Estimates for ideal, clean interfaces

Crystal & Method & Remark & Work of separation [J/m^2] \\
\hline
cubic ScAl3(111) covered by α2-Ti3Al(0001) & ML-r²SCAN+rVV10 & - & 3.68 \\
trigonal SrMg2N2(10-11) covered by C49 ZrSi2(001) & ML-r²SCAN+rVV10 & this method failed a lab check: work of separation & 1.68 \\
orthorhombic LaRh(010) covered by rhombohedral PtTe(0001) & ML-r²SCAN+rVV10 & - & 1.42 \\
I41/a BaAu2O4(112) on F-43m YPtSb(110) & ML-r²SCAN+rVV10 & - & 3.68 \\
cubic Ba2MgWO6(100) covered by L12 Ni3Si(111) & ML-r²SCAN+rVV10 & this method failed a lab check: work of separation & 1.31 \\
tetragonal Sr4As2O(110) covered by orthorhombic AgCuS(100) & ML-r²SCAN+rVV10 & - & 0.92 \\
orthorhombic AgCuS(010) covered by hexagonal Ru(10-10) & ML-r²SCAN+rVV10 & this method failed a lab check: work of separation & 2.85 \\
CsCl-type PrCd(100) covered by tetragonal VNi3(101) & ML-r²SCAN+rVV10 & - & 3.75 \\
cubic Pr2O3(110) covered by fcc Rh(100) & ML-r²SCAN+rVV10 & this method failed a lab check: work of separation & 2.07 \\
I4/mmm Pa(110) on R-3m RbLuO2(10-14) & ML-r²SCAN+rVV10 & this method failed a lab check: work of separation & 1.66 \\
perovskite KMgH3(100) covered by C49 ZrSi2(010) & ML-r²SCAN+rVV10 & this method failed a lab check: work of separation & 0.7 \\
P213 CoSi(110) on Fm-3m GeTe(100) & ML-r²SCAN+rVV10 & this method failed a lab check: work of separation & 1.14 \\
tetragonal Bi2O2Se(103) covered by L21 Co2MnAl(110) & ML-r²SCAN+rVV10 & this method failed a lab check: work of separation & 1.61 \\
rhombohedral Ga3PO7(11-20) covered by cubic Laves phase ScNi2(100) & ML-r²SCAN+rVV10 & this method failed a lab check: work of separation & 4.1 \\
monoclinic BiO2(100) covered by cubic Co2MnSi(110) & ML-r²SCAN+rVV10 & this method failed a lab check: work of separation & 0.99 \\
rhombohedral La4Ti3O12(10-14) covered by fcc Co(100) & ML-r²SCAN+rVV10 & this method failed a lab check: work of separation & 1.09 \\